Learned estimates of DFT results for possibly hypothetical materials

ML-r²SCAN run on Sn2CTe in R-3m finished: C_abs/V of a small sphere in water (400–700 nm) = 10 μm²/μm³
ML-r²SCAN run on tetragonal Sc2CuZn8 in P4/mmm finished: optical reflectivity R at 550 nm = 59 %